# A fitted model's guesses for real and hypothetical materials (not first-principles results)

Within ML-r2SCAN+rVV10, OsAsSe (P21, monoclinic) is found to have a modulus of elasticity in shear of 118 GPa.

Mg2SiTe4 (Pnma, orthorhombic) was studied in ML-r2SCAN+rVV10, where its modulus of elasticity in shear equals 20.2 GPa.

Within ML-r2SCAN, BaGa3Al (Pmma, orthorhombic) is found to have a modulus of elasticity in shear of 33.9 GPa.

Within ML-r2SCAN+rVV10, Sr2Mg2Sb2Te (R-3m, rhombohedral) is found to have a modulus of elasticity in shear of 27.7 GPa.